{"compound": "Sc₂Te₂Se", "space_group": "#15", "method": "ML-r2SCAN + SOC", "conduction spin splitting coefficient α [eV Å]": 0.0000}
{"compound": "InMgAl₅", "space_group": "#123", "method": "ML-r2SCAN", "absorption of a small sphere in water (400 to 700 nm) [μm²/μm³]": 4.15}
{"compound": "US₃Rh₈", "space_group": "#160", "method": "ML-r2SCAN", "largest atomic moment [μB]": 1.67}
{"compound": "MnIr4CuIn2", "space_group": "P4/mmm", "method": "ML-r2SCAN", "largest spin moment within a sphere [μB]": 3.76}
{"compound": "NbCo8Al3", "space_group": "P3m1", "method": "ML-r2SCAN", "spin polarisation of current [%]": 36}
{"compound": "Er₂RhGa₃", "space_group": "#8", "method": "ML-r2SCAN+rVV10", "reflectance (650 nm) [%]": 55.3}
{"compound": "LaCuAl", "space_group": "Pnma", "method": "ML-r2SCAN", "longitudinal sound speed [km/s]": 4.16}
{"compound": "Cr4Pd2Pt3", "space_group": "C2/m", "method": "ML-r2SCAN", "magnetisation [T]": 0.004}
{"compound": "K10Sn(PO4)4", "space_group": "P42/m", "method": "ML-r2SCAN+rVV10", "density [g/cm³]": 2.91}
{"compound": "Y₆Ni₃PtAu₈", "space_group": "#164", "method": "ML-r2SCAN", "colour CIELAB (L*)": 79.3}
{"compound": "BaAu", "space_group": "#11", "method": "ML-r2SCAN", "rms Fermi velocity [×10⁵ m/s]": 4.56}
{"compound": "RhAs₂", "space_group": "#205", "system": "carbon substitutional on arsenic, defect formation energy minimized over growth conditions", "method": "ML-r2SCAN with HSE06 band edges", "remark": "further charges may be stable", "formation energy with Fermi level at valence band top (charge +1) [eV]": 3.49}